crystal & theory & remark & W$_{sep}$ [J m-2] \\
\hline
Rh(111) on top of rock salt-structured HfN(110) & ML-r²SCAN+rVV10 & this method failed a lab check & 4.5 \\
CuAu(101) on LiF(110) (rock salt structure) & ML-r²SCAN+rVV10 & this method failed a lab check & 0.5 \\
Ni(111) on top of ζ-Fe2N-structured Mo$_2$C(111) & ML-r²SCAN+rVV10 & this method failed a lab check & 3.8 \\
Bi(0001) on top of spinel-structured MgAl$_2$O$_4$(001) & ML-r²SCAN+rVV10 & this method failed a lab check & 0.3 \\
CuPd(110) on top of Co2Si-structured Ni$_2$Si(101) & ML-r²SCAN+rVV10 & this method failed a lab check & 3.7 \\
Pt(111) on top of ThH2-structured Pt$_2$Si(100) & ML-r²SCAN+rVV10 & this method failed a lab check & 3.6 \\
Rh(001) on top of Ta-terminated 211 MAX-structured Ta$_2$AlC(0001) & ML-r²SCAN+rVV10 & this method failed a lab check & 6.5 \\
Pd(111) on Ta-ended TaN(0001) (ε-TaN structure) & ML-r²SCAN+rVV10 & this method failed a lab check & 5.8 \\
Bi(0001) on top of SnO2-terminated cubic perovskite-structured BaSnO$_3$(001) & ML-r²SCAN+rVV10 & this method failed a lab check & 0.6 \\
Cu(111) on top of rock salt-structured KBr(110) & ML-r²SCAN+rVV10 & this method failed a lab check & 0.5 \\
Pd(001) on top of baryte-structured BaSO$_4$(001) & ML-r²SCAN+rVV10 & this method failed a lab check & 0.6 \\
Ta(110) on top of MnP-structured PtSi(011) & ML-r²SCAN+rVV10 & this method failed a lab check & 3.9 \\
Al(001) on HfC(110) (rock salt structure) & ML-r²SCAN+rVV10 & this method failed a lab check & 3.8 \\
Cu(001) on top of rock salt-structured NbC(001) & ML-r²SCAN+rVV10 & this method failed a lab check & 2.4 \\
W(110) on MoB2(01−12) (rhombohedral MoB2 structure) & ML-r²SCAN+rVV10 & this method failed a lab check & 4.6 \\
Pd(001) on top of B-terminated aluminium diboride-structured ZrB$_2$(0001) & ML-r²SCAN+rVV10 & this method failed a lab check & 4.9 \\
V(110) on Mg-ended MgB2(0001) (aluminium diboride structure) & ML-r²SCAN+rVV10 & this method failed a lab check & 3.3 \\
Ru(0001) on top of SiO$_2$(101) (α-cristobalite type) & ML-r²SCAN+rVV10 & this method failed a lab check & 0.4 \\
Rh(111) on top of Ti-terminated 211 MAX-structured Ti$_2$AlN(0001) & ML-r²SCAN+rVV10 & this method failed a lab check & 6.4 \\
Pt(001) on top of fluorite-structured CaF$_2$(111) & ML-r²SCAN+rVV10 & this method failed a lab check & 0.5 \\
Ni(001) on top of B-terminated aluminium diboride-structured TiB$_2$(0001) & ML-r²SCAN+rVV10 & this method failed a lab check & 5.5 \\
Au(001) on B-ended AlB2(0001) (aluminium diboride structure) & ML-r²SCAN+rVV10 & this method failed a lab check & 2.5 \\
Al$_3$Sc(111) on top of tugarinovite-structured WO$_2$(111) & ML-r²SCAN+rVV10 & this method failed a lab check & 1.9 \\
Al3Sc(111) on V2O5(001) (shcherbinaite structure) & ML-r²SCAN+rVV10 & this method failed a lab check & 2.6 \\
CuPd(110) on top of orthorhombic perovskite-structured NaTaO$_3$(010) & ML-r²SCAN+rVV10 & this method failed a lab check & 0.7 \\
TiN(001) on top of C49-structured HfSi$_2$(101) & ML-r²SCAN+rVV10 & this method failed a lab check & 1.6 \\
Ir(001) on top of anti-anatase-structured Mo$_2$N(101) & ML-r²SCAN+rVV10 & this method failed a lab check & 4.7 \\
Au(001) on top of Ti-terminated orthorhombic perovskite-structured CaTiO$_3$(010) & ML-r²SCAN+rVV10 & this method failed a lab check & 0.9 \\
Zn(0001) on top of fluorite-structured NiSi$_2$(110) & ML-r²SCAN+rVV10 & this method failed a lab check & 1.4 \\
CuZn(110) on IrSi(010) (MnP structure) & ML-r²SCAN+rVV10 & this method failed a lab check & 3.2 \\
Li(110) on top of molybdenum disilicide-structured MoSi$_2$(110) & ML-r²SCAN+rVV10 & this method failed a lab check & 2.1 \\
Pd(111) on top of anti-CdI2-structured Ta$_2$C(0001) & ML-r²SCAN+rVV10 & this method failed a lab check & 5.6 \\